Estimated by a model fitted to DFT

crystal & method & remark & work of separation [J/m^2] \\
\hline
MoP(10$\bar{1}$0) deposited on NiGe(101) & surrogate r2SCAN+rVV10 & - & 2.48 \\
I-43d Y2C3(110) on Fm-3m RbH(110) & surrogate r2SCAN+rVV10 & this method failed a lab check: work of separation & 1 \\
Ru(0001) on YB6(111) (calcium hexaboride structure) & surrogate r2SCAN+rVV10 & this method has passed no lab check, and failed one on pairs that react & 3.47 \\
Ti-terminated Ti$_{5}$Si$_{3}$(0001) with a Ru(0001) overlayer & surrogate r2SCAN+rVV10 & this method has passed no lab check, and failed one on pairs that react & 4.82 \\
LaPt$_{2}$(110) deposited on ScGe$_{2}$(010) & surrogate r2SCAN+rVV10 & - & 2.88 \\
Ti$_{5}$Si$_{3}$(10$\bar{1}$1) deposited on ScGe(010) & surrogate r2SCAN+rVV10 & - & 2.7 \\
HoMg(100) deposited on CoPt(101) & surrogate r2SCAN+rVV10 & - & 3.79 \\
P212121 ZnO2H2(001) on Pnma GdGaO3(110) & surrogate r2SCAN+rVV10 & - & 1.99 \\
Ni(001) on N-ended Ta2N(11−21) (ε-Fe2N structure) & surrogate r2SCAN+rVV10 & this method has passed no lab check, and failed one on pairs that react & 3.46 \\
Nb$_{2}$GaC(0001) deposited on ScN(100) & surrogate r2SCAN+rVV10 & this method failed a lab check: work of separation & 2.38 \\
TiSi(001) with a TiN(001) overlayer & surrogate r2SCAN+rVV10 & this method has passed no lab check, and failed one on pairs that react & 2.14 \\
Sr$_{2}$TiO$_{4}$(001) deposited on ZnAl$_{2}$O$_{4}$(100) & surrogate r2SCAN+rVV10 & - & 2.04 \\
monoclinic BiVO$_{4}$(010) deposited on MgTe$_{2}$(100) & surrogate r2SCAN+rVV10 & - & 0.86 \\
Pt$_{2}$Si(101) deposited on AlB2-type YSi$_{2}$(10$\bar{1}$1) & surrogate r2SCAN+rVV10 & - & 2.31 \\
Ni$_{2}$Ge(100) deposited on Tm(10$\bar{1}$1) & surrogate r2SCAN+rVV10 & - & 3.56 \\
ZnTiO$_{3}$(10$\bar{1}$4) with an Ag(111) overlayer & surrogate r2SCAN+rVV10 & this method failed a lab check: a work of adhesion's change between two substrates & 0.79 \\
CoAl(110) deposited on TiSb$_{2}$(110) & surrogate r2SCAN+rVV10 & - & 2.45 \\
Bi$_{2}$Se$_{3}$(0001) deposited on YVO$_{4}$(100) & surrogate r2SCAN+rVV10 & - & 0.29 \\
MgCO$_{3}$(10$\bar{1}$4) with a TiAl(101) overlayer & surrogate r2SCAN+rVV10 & this method failed a lab check: a work of adhesion's change between two substrates & 0.68 \\
CoGa(110) deposited on TlInS$_{2}$(0001) & surrogate r2SCAN+rVV10 & this method failed a lab check: work of separation & 0.66 \\
P63/mmc AuSn(10-10) on Fm-3m YH2(111) & surrogate r2SCAN+rVV10 & - & 1.34 \\
Hf$_{2}$S(0001) deposited on V$_{8}$N(100) & surrogate r2SCAN+rVV10 & - & 4.39 \\
NdSF(001) deposited on PbSe(100) & surrogate r2SCAN+rVV10 & - & 0.4 \\
Pm-3m HoRh(100) on I4/m Nb4N5(001) & surrogate r2SCAN+rVV10 & - & 3.15 \\
Pd$_{4}$Se(001) deposited on ZrW$_{2}$(110) & surrogate r2SCAN+rVV10 & - & 5.4 \\
C2/m Ta2Te3(20-1) on Fm-3m Ir2P(111) & surrogate r2SCAN+rVV10 & - & 1.1 \\
TiSe(10$\bar{1}$0) deposited on ZrB$_{12}$(100) & surrogate r2SCAN+rVV10 & - & 1.79 \\
Sr-terminated SrVO$_{3}$(001) with a TiAl(101) overlayer & surrogate r2SCAN+rVV10 & this method has passed no lab check, and failed one on pairs that react & 1.02 \\
Cu(111) deposited on CaZn$_{2}$As$_{2}$(0001) & surrogate r2SCAN+rVV10 & this method failed a lab check: work of separation & 1.63 \\
NiS(11$\bar{2}$0) deposited on SrGeO$_{3}$(11$\bar{1}$) & surrogate r2SCAN+rVV10 & this method failed a lab check: work of separation & 0.51 \\
Ta$_{2}$C(0001) deposited on Tb(0001) & surrogate r2SCAN+rVV10 & - & 3.37 \\
W$_{5}$Si$_{3}$(101) deposited on HgIn(01$\bar{1}$2) & surrogate r2SCAN+rVV10 & - & 2.06 \\